Properties predicted by machine learning for known or invented materials (not calculations):

CaMnS2Se2W (space group C2/m, #12), 300 K by ML-r2SCAN+rVV10 → lattice thermal conductivity κl in the absence of isotopic disorder 2.8 W/m·K